Machine-learning estimates for real and hypothetical materials

Calculations on MgV2O6 (space group P-1) with ML-r2SCAN+U and HSE06 yield an electronic permittivity of 4.12.

Calculations on glassy Hf0.72Mg0.23Y0.05O0.75N0.66 with ML-r2SCAN+rVV10 (remark: a learned potential made the glass) yield a formation energy of -2.63 eV/atom.

Calculations on a (20-3)-oriented surface of VCr2Li3O6 (space group C2/m) with ML-RPBE yield an adsorption energy of H by RPBE of 0.06 eV.

Calculations on a neutral Ag vacancy in Ag2Au2Zn5 (space group C2/m) (Ag-rich) with ML-r2SCAN meta-GGA yield a formation energy of 0.40 eV.

With ML-r2SCAN+rVV10, we obtain for glassy Se56Te33W11 (remark: a learned potential made the glass) a formation energy of -0.06 eV/atom.

Calculations on C8H12Tl2N4O6Se (space group C2/c) with ML-r2SCAN+rVV10 yield a mean electron effective mass of 3.3 electron masses.

With ML-r2SCAN meta-GGA, we obtain for PtScCa (space group P4/nmm) a resistivity at 300 K of 55 μΩ cm.

With ML-r2SCAN meta-GGA, we obtain for Cd2B2O5 (space group P-1) a hole mass of 3.20 m_e.

Calculations on CrP7Au8O24 (space group R3m) with ML-r2SCAN meta-GGA yield a mean electron effective mass of 2.42 electron masses.

With ML-r2SCAN meta-GGA, we obtain for the CaAu5/AlN(10-10) metal-semiconductor junction an interface energy of 1.20 J/m².

Calculations on a (110)-oriented surface of GaBi3O6 (space group Cmc2_1) with ML-r2SCAN meta-GGA yield an ionization potential of 5.66 eV.

Calculations on glassy Al0.6Sr0.26B0.14O1.17N0.13 with ML-r2SCAN with HSE06's shift (remark: a learned potential made the glass; this method failed a lab check) yield a predicted Tauc gap of 5.05 eV.

Calculations on Ca-terminated CaZrO3(010) covered by Rh(111) with ML-r2SCAN+rVV10 with HSE06 band edges yield an electron barrier of 2.37 eV.

With ML-HSE06 hybrid DFT, we obtain for TaK5O5 (space group C2/c) a predicted band gap of 3.85 eV.

With an ML model of the study of adsorption in HSE06+D4 (starting from r2SCAN+rVV10's structures), we obtain for the (001) surface of ZrAsSb (space group P4/nmm) an adsorption energy of H by HSE06+D4 of -0.13 eV.

With ML-r2SCAN+rVV10, we obtain for glassy Al0.67Sc0.33O0.49N0.67 (remark: a learned potential made the glass) a Young's modulus of 175 GPa.

With ML-r2SCAN meta-GGA, we obtain for a (100)-oriented surface of VCdO3Br (space group Pnma) a surface energy of 0.28 J/m².

With ML-HSE06 hybrid DFT, we obtain for Ga4Rh3NiY2 (space group P-4m2) a predicted band gap of 0.00 eV.

Calculations on Ga2Sr3O6 (space group C2/c) with ML-r2SCAN0 yield a static dielectric constant of 11.0.

Calculations on LaTl2As3 (space group I-4m2) with ML-r2SCAN+rVV10 yield a formation energy of -0.48 eV per atom.

Calculations on Mg interstitial migration in elemental magnesium (space group Fd-3m) (path: the easiest) with ML-r2SCAN on a learned potential's paths yield a migration barrier of 0.01 eV.

Calculations on Sn(OH)Br (space group Pnma) with ML-r2SCAN+rVV10 yield a hole mass of 1.29 m_e.

Calculations on monolayer phosphorene on RuO2(110) with ML-r2SCAN+rVV10 yield a unrelaxed work of separation of 2.14 J/m².

Calculations on the InP3/BAs(001) metal-semiconductor junction with ML-r2SCAN meta-GGA yield an interface energy of 0.76 J/m².